Wherever a method is named below, the value is a machine-learned estimate of what it would give, not a calculation or measurement. Some random noise has been added.

In the ML-HSE06 description of the 1NN complex of Te on the O sublattice with one O atom in an interstitial position in SnO2 (P42/mnm), the defect-pair binding energy (all species neutral, positive for attraction) is about 2.5 eV.
ML-r2SCAN puts the film-substrate work of separation (including relaxation, with the impurity remaining on the surface where it is more stable) for a film of Sn(100) on lithium niobate-type LiNbO3(11-20) with S at an areal density of 4.1 nm^-2 at the interface (remark: not checked against measurements) at 0.5 J/m2.
ML-HSE06 incremental binding energy (separate cluster and interstitial minus the combined complex, all neutral) for Si (Fd-3m) containing the Ag_i defect attached to the vacancy-dopant cluster Bi2V: about 3.16 eV.
The ML-HSE06 functional places the pair binding energy (neutral charge states, negative if unbound) for a single Co atom replacing Hf and Sr substituting for Hf side by side in HfO2 (P21/c) at 0.2 eV.
Using ML-HSE06, we find that the pairwise binding energy for the Ca_In substitutional defect adjacent to interstitial C in InP (F-43m) (remark: all defects neutral) is 1.4 eV.
ML-r2SCAN work of adhesion (energy per area to part the interface into relaxed surfaces, leaving the impurity where the energy is lower) for Ru(0001)/HfO2(001) (baddeleyite structure) with 2.5e14 N atoms per square centimetre between film and substrate (remark: not checked against measurements): 1.1 J/m2.
Next is C on the Se sublattice next to an adsorbed Fe atom in monolayer MoSe2, where ML-HSE06 puts the neutral-pair binding energy (positive when the pair is more stable than its separate neutral parts) at about 1.6 eV.
In the case of the Tl(0001)/ζ-Fe2N-type Mo2C(110) stack with 5.9e14 C atoms per square centimetre between the layers (remark: this method has passed no lab check, and failed one on pairs that react), the relaxed separation work from ML-r2SCAN+rVV10 is 1.34 J/m2.
ML-r2SCAN puts the dopant segregation energy for one P atom in place of a host Ge atom at the interface that Ge(001) forms with Ga (remark: an idealized interface) at -1.6 eV.
[ML-HSE06] The binding energy (cost of moving the two defects far apart, all species neutral) for MoS2 (P63/mmc) containing Ge on the Mo sublattice and Si occupying one Mo site as nearest neighbours is 0.4 eV.
The ML-HSE06 functional places the neutral-pair binding energy (positive when the pair is more stable than its separate neutral parts) for an interstitial Hf atom next to the P_O substitutional defect in ZnO at 2.8 eV.
Method: ML-r2SCAN+rVV10; property: relaxed separation work (lower of the values for leaving the impurity on the film or on the substrate); structure: the Cu(001)-on-SiO2(101) (α-cristobalite structure) interface carrying 4.9e14 atoms/cm² of H (remark: this method failed a lab check: a work of adhesion's change between two substrates); value: about 0.32 J/m2.
The ML-r2SCAN data give the separation energy per unit area (after relaxation, impurity kept on the side that minimizes the energy) for the Pb(001)/TaSi2(10-11) (C40 structure) interface after the addition of N at a coverage of 0.78 ML (remark: not checked against measurements) as 0.7 J/m².
For a system consisting of the first-neighbour pair formed by As at a site normally held by O and Hf substituting for Sn in SnO, the ML-HSE06 pair binding energy (neutral charge states, negative if unbound) is 0.26 eV.
At the ML-HSE06 level, the binding energy (separated minus paired, all defects neutral) for Mn at an interstitial site directly beside P substituting for Al in Al2O3 (C2/m) is 2.0 eV.
As for a film of Ta(110) on Ti-ended 211 MAX-type Ti2AlN(0001) with an amount of Cl equivalent to 1/3 ML at the interface (remark: not checked against measurements), the interfacial work of separation (both surfaces relaxed, impurity retained by the one that binds it more strongly) with ML-r2SCAN comes out at about 1.6 J/m2.
For the pairwise binding energy for the 1NN complex of the Hf_i defect with the Bi-on-Ga substitution in GaSb (remark: all defects neutral), the ML-HSE06 value is about 0.26 eV.
